RaSc(BO3)F2 in P-62c was studied in ML-r2SCAN, where its electron band mass equals 4 m₀.